Surrogate-model predictions

* 4H-SiC, interstitial As atoms carrying total charge -1: ML-r2SCAN migration barrier 1.87 eV